ML estimates for real and hypothetical materials:

## interface between Ni3Co and amorphous ZrO2
ML-DFT-r2SCAN results
remark: a learned potential made the glass; this method failed a lab check
effective metal work function: 4.38 eV

## Sr3MgAs6O18I2 in R3
ML-DFT-r2SCAN results
K0: 56 GPa

## a-Ga10As16Sb11Te63
ML-r2SCAN+D3 results
remark: a learned potential made the glass
E_form: -0.02 eV per atom

## trigonal ordered Cs0.5Li0.5ReO4 in P-3m1, Re–Li exchange defect, charge: 0
ML-DFT-r2SCAN results
swap energy ΔE_swap for two nearby atoms: 5.57 eV

## K/ZnS(001)
ML-DFT-r2SCAN results
specific interfacial energy: -1.68 J/m²

## monoclinic ordered La3AsSe0.5S1.5 in C2/m
ML-DFT-r2SCAN results
ρ(300 K): 26.0 μΩ·cm

## amorphous SiO2/HfO2 with an oxide layer of 75% Nb and 25% Ho
ML-DFT-r2SCAN results
remark: a learned potential made the glass; this method failed a lab check; the HfO2 is largely crystalline
change in threshold voltage: -0.146 V

## trigonal CoFeBaF6 (10-12) in P-31c, from the bulk band edges
ML-DFT-HSE06 results
ionization energy: 5.47 eV

## orthorhombic ordered Al4Si2.5Ge2.5Pt in Immm
ML-DFT-r2SCAN results
predicted bandgap: 0.00 eV

## B-terminated ZrB2(0001) (aluminium diboride structure) covered by Pb(111)
ML-r2SCAN+rVV10 results
remark: this method failed a lab check
ideal work of separation (W_sep): 2.22 J/m²

## orthorhombic perovskite YScO3(100) covered by orthorhombic P(010)
ML-r2SCAN+rVV10 with HSE06 band edges results
Ev(P) - Ev(YScO3): 2.77 eV

## orthorhombic Ba3In4 (001) in Immm
an ML model of the study of adsorption in HSE06+D4 (starting from r2SCAN's structures) results
E_ads(H) from HSE06+D4: -0.28 eV

## tetragonal Ca3BeZn4S8 in P-4m2
ML-DFT-HSE06 results
predicted bandgap: 3.26 eV

## VNi3/AlGaN2(000-1)
ML-r2SCAN with HSE06 band edges results
remark: this method failed a lab check
electron barrier height: 2.01 eV

## tetragonal BaSc2Te4 in P4/nbm, neodymium-for-scandium substitution (Nd_{Sc}), in the growth that favours it most
ML-r2SCAN+rVV10 with HSE06 band edges results
remark: further charges may be stable
formation energy ΔEf with the Fermi level at the center of the bandgap: 0.46 eV

## K3TlPt2S4 in Immm, S on K's site
ML-r2SCAN+rVV10 with HSE06 band edges results
remark: further charges may be stable
transition level ε(0/1-) measured from the VBM: 0.70 eV